# Estimates from a network trained on simulations for possibly hypothetical materials

ML-r²SCAN gives the AgInO5S(110) surface (C2/c, No. 15) (from the bulk band edges) an EA of 4.78 eV.
ML-r2SCAN+rVV10 gives Ni2PdS3 (P2) a reflectivity at 550 nm of 51.7 %.
ML-HSE06 + spin-orbit coupling gives the InxGa1−xAs (x = 0.875)/InxAl1−xP (x = 0.6875) interface, pseudomorphic on InAs(001) an estimated E_g(In0.875Ga0.125As) of 0.279 eV.
ML-r²SCAN predicts that IrCa2C2 (P-3m1, No. 164) has a g(E_F) of 0.428 per eV per atom.
ML-r²SCAN predicts that MgRh2Sn (P4/mmm) has a width of the hyperbolic region of 0.000 eV.
ML-r²SCAN predicts that Ni4Mn2GeP3 (P-4m2, No. 115) (remark: probably metallic, and in good metals electrons carry most of the heat) has a κ_L,min of 1.22 W m⁻¹ K⁻¹.
ML-r2SCAN+rVV10 with HSE06 band edges gives O incorporated on the F sublattice in barium hexafluoroantimonate (P-1, No. 2) (at the chemical potential limit most favorable to the defect) (remark: further charges may be stable) an E_form at the VBM (q = +2) of -0.80 eV.
ML-r²SCAN gives AuSrGe (P63mc, No. 186) a Debye characteristic temperature of 207 K.
ML-r²SCAN gives Rh6Sr (P4/nbm, No. 125) a width of the hyperbolic region of 0.000 eV.
ML-r²SCAN gives AuTa14S2 (R-3, No. 148) a minimum plasma energy ħω_p of 1.87 eV.
ML-r2SCAN + spin-orbit coupling predicts that C6H15N3OP2 (P-3, No. 147) has a magnitude of the valence-band spin splitting of 0.00 meV.
ML-r²SCAN predicts that Ti2Li5 (R-3m, No. 166) has a vibrational contribution to the free energy at 200 K of 30.4 meV/atom.
ML-r²SCAN gives PbMg15LaSr3 (Pmn21, No. 31) a Young modulus of 46.5 GPa.
ML-r²SCAN gives PtGa4Ge (P4/mmm) an imaginary part of the dielectric constant due to interband transitions at 1 eV of 40.4.
ML-r2SCAN+rVV10 gives GaBiSr2Se5 (Cmc21, No. 36) a cohesive energy of 3.96 eV atom⁻¹.
ML-r²SCAN predicts that GaIrCuHf (F-43m, No. 216) has a reflectance dip wavelength of 508 nm.
ML-r2SCAN shifted to the HSE06 gap predicts that ThSiC2 (I-42d, No. 122) has an estimated offset of the absorption onset above the band gap of 0.472 eV.
ML-r2SCAN+rVV10 gives SiBr4O12 (P-1, No. 2) (at 300 kelvin) a C_V per unit volume of 2.15 MJ/(m³ K).
ML-r²SCAN gives NiSi3Ge (Cmcm, No. 63) a maximum sphere-projected spin moment of 0.37 μB.
ML-r2SCAN+U predicts that RbV2Fe4O14 (C2/c, No. 15) (at 300 kelvin) has a C_V per unit volume of 2.35 MJ/(m³ K).
ML-r2SCAN+rVV10 gives trigonal Sb2Te (0001) on orthorhombic Cu3Al (100) a minimum interfacial distance of 2.56 Å.
ML-r2SCAN shifted to the HSE06 gap predicts that InAcF6 (R-3, No. 148) has a double refraction for 589 nm light of 0.0105.
ML-r²SCAN gives Zn9Ga4NiIr3 (Pm) a total solar absorptance of an opaque surface of 42.1 %.
ML-r²SCAN predicts that ScMg2Pd9 (P4/mmm) (remark: probably metallic, and in good metals electrons carry most of the heat) has a κ_L,min of 0.815 W m⁻¹ K⁻¹.
ML-r2SCAN+rVV10 gives Cr4MnCuTe8 (F-43m, No. 216) a speed of sound (longitudinal) of 3.79 km s⁻¹.
ML-r²SCAN gives Ir7Rh4Cu (P-1, No. 2) a resistivity × MFP along the best axis of 7.0 ×10⁻¹⁶ Ω m².
ML-r²SCAN predicts that Hf6Ag2S (C2/m) has a minimum plasma energy ħω_p of 2.15 eV.
ML-r2SCAN+U predicts that BiCuSbO6 (Cmm2) has an asymptotic Curie temperature of -41 K.
ML-r²SCAN predicts that PtCo3Sc4 (R-3m, No. 166) has a maximum plasma frequency of 4.60 eV.
ML-r²SCAN predicts that Ni2Mg3 (R-3m) has a universal anisotropy index (5G_V/G_R + K_V/K_R − 6) of 1.78.
ML-r2SCAN shifted to the HSE06 gap gives Cu3W2O10H2 (P21/c, No. 14) a double refraction for 589 nm light of 0.081.
ML-r²SCAN predicts that ThAl2CaO6 (R32, No. 155) has a m_h* (∥ c) of 1.42 m_e.